This document contains no calculations or measurements, only machine-learned estimates of what each named method would give. Some random noise has been added.

The predicted interfacial work of separation for the Zn (0001)/B-terminated CuAl2-type W$_{2}$B (001) boundary decorated with F at 0.67 monolayer coverage (remark: not checked against measurements), using estimated DFT (r2SCAN), is 0.53 J m⁻².
With estimated hybrid DFT (HSE06), the interstitial-to-cluster binding energy for interstitial Nb added to a vacant site bordered by four C in substitutional positions in Si-I (remark: all defects neutral) is 3.66 eV.
For the E_b (energy released on pairing) for neutral pair from neutral constituents of the Si_O–Crᵢ center in tetragonal stannous oxide, estimated hybrid DFT (HSE06) yields 1.1 eV.
[estimated DFT (r2SCAN)] The segregation energy for the O interstitial in the interfacial region of Cu$_{2}$As/Si (100) (remark: an idealized interface) is about 0.17 eV.
For the complex binding energy (neutral pair from neutral constituents, energy cost of separating the pair) of a defect pair of substitutional Bi on the Al site and a Ti interstitial defect in wurtzite aluminum nitride, estimated hybrid DFT (HSE06) yields 1.3 eV.
Going by estimated DFT (r2SCAN), the interface segregation energy (lowest-energy interface site minus semiconductor bulk site) for the LaGe (relaxed from COD 7222537)/Si (111) heterointerface hosting substitutional In (remark: an idealized interface) should be -1.1 eV.
With estimated DFT (r2SCAN), the segregation energy per dopant atom for the Sb_Si substitutional defect at the interface of BaGe$_{6}$ (relaxed from COD 4341768) on Si (100) (remark: an idealized interface) is -1.5 eV.
